Estimated by a model fitted to DFT

[estimated r2SCAN+rVV10] film of cubic GdSb(100) on hexagonal Hf(10-10): interfacial work of separation = 2.72 J m-2
[estimated r2SCAN+rVV10] film of cubic GaAs(100) on cubic VFeSb(100): interfacial work of separation = 2.47 J m-2
[estimated r2SCAN+rVV10] Hf(0001) on WSi2(001) (molybdenum disilicide structure) (remark: this method has passed no lab check, and failed one on pairs that react): interfacial work of separation = 4.31 J m-2
[estimated r2SCAN+rVV10] film of hexagonal Pt2Si3(0001) on cubic Co2FeAl(100): interfacial work of separation = 4.13 J m-2